Values estimated by a neural network for known or invented materials (not calculations).

Within ML-HSE06, V(Si) in hexagonal SrNd4Si3O13 (No. 173) (remark: further charges may be stable; 4f levels left out) is found to have a (0/−1) defect level above the top of the valence band of 2.41 eV.

Within ML-r²SCAN+rVV10, CaAg(001)/BeS(100) (remark: this method failed a lab check) is found to have an ideal work of separation of 1.36 J/m^2.

Within ML-r²SCAN+rVV10 with HSE06 band edges, the Pt(111)/Ga2Te5(121) contact (remark: this method failed a lab check) is found to have a ΦBn of 0.85 eV.

the In0.6875Ga0.3125As/Al0.4375Ga0.5625Sb heterojunction, coherently strained to (110)-oriented In0.75Al0.25As was studied in ML-HSE06 + SOC (remark: this method failed a lab check), where its conduction band offset of Al0.4375Ga0.5625Sb with respect to In0.6875Ga0.3125As equals 1.06 eV.